# Predictions of a model fitted to DFT for materials that may not exist (not simulated directly)

ML-HSE06 hybrid DFT predicts that PbRbSn4Te4 (P2/c) has a predicted energy gap including spin-orbit interaction of 0.03 eV.

ML-r²SCAN with HSE06 band edges predicts that the point defect O_N in B9MgN (R-3m) (remark: further charges may be stable) has a (+1/0) level's depth below the conduction band minimum of 0.04 eV.

ML-r2SCAN meta-GGA predicts that LaPtIn2 (Cmcm) has a vibrational Helmholtz free energy at 298 K of -61 meV atom⁻¹.

ML-r2SCAN meta-GGA predicts that Sr4MgZnO6 (Cmc21) has an integrated IR intensity (strongest peak) of 930 km/mol.

ML-r2SCAN meta-GGA predicts that Ga5MnNi6 (Cmmm) has an interband imaginary permittivity ε″ at 2 eV of 12.8.

ML-r²SCAN+rVV10 shifted to the HSE06 gap predicts that Mg3N5PSi (P21/c) has an optical absorption edge at 1 μm⁻¹ (direct transitions only) of 5.36 eV.

ML-r2SCAN meta-GGA gives F25Pb4Ra6 (Pccm) a C66 of 22.5 GPa.

ML-r²SCAN+rVV10 gives NiNpTe2 (P3m1) a cohesive energy of 4.50 eV atom⁻¹.

ML-r2SCAN meta-GGA predicts that Ir3Pt3TaW (P2/c) has a Fermi-level spin polarization of 1 %.

ML-r2SCAN meta-GGA gives Cu2NbTi (Fm-3m) a real dielectric function ε1(633 nm) of -2.4.

ML-r2SCAN meta-GGA gives AuGeSbY4 (Cmcm) a hyperbolic window width of 0.000 eV.

ML-r²SCAN + spin-orbit coupling predicts that CsKGa2PtC4N2 (C2/c) has a magnitude of the conduction-band spin splitting of 0.0 meV.

ML-r2SCAN meta-GGA gives NaO3RhSr (C2/m) a theoretical density of 5.64 g cm⁻³.

ML-r2SCAN meta-GGA gives V3Co5 (P4/mmm) a C11 of 300 GPa.

ML-r2SCAN meta-GGA gives ordered Ca2Sc6Al1.5In0.5Cu (P4/mmm) a Fermi-level spin polarization of 25 %.

ML-HSE06 + spin-orbit coupling predicts that Ge/In0.1875Ga0.8125As0.6875Sb0.3125 on Al0.625Ga0.375P(001) has a predicted bandgap of Ge of 0.65 eV.

ML-r2SCAN meta-GGA gives AsNNi2Y (R3m) a (ρλ)_max (worst transport axis) of 18.7 ×10⁻¹⁶ Ω m².

ML-r2SCAN meta-GGA gives B4FeSi5Y4Zn (Cmmm) a volume per atom of 15.0 Å³ per atom.

ML-r2SCAN meta-GGA predicts that As2O7Zn2 (P21) has a net spin moment of 0.000 μB per atom.

ML-r2SCAN meta-GGA gives CGa2V2 (P1) a μ_0M_s of 0.018 T.

ML-r2SCAN meta-GGA gives Ir2La4Rh3Ru3Si8 (P4/mmm) a Debye-averaged speed of sound of 3.54 km/s.

ML-r2SCAN meta-GGA gives Al2Ca7Ga2Mg4N12Na2 (P1) a Young's modulus (Y) of 164 GPa.

ML-r²SCAN+rVV10 gives Mg2AlBi (P4/mmm) a lowest principal unscreened plasma frequency of 6.84 eV.

ML-r2SCAN meta-GGA gives HfInOs6 (P4/mmm) an unscreened Drude plasma frequency ħω_p of 4.67 eV.